TeSiS5 [C2/c]
functional: ML-HSE06 with spin-orbit coupling where it matters, over all directions
mean electron effective mass: 0.90 m_e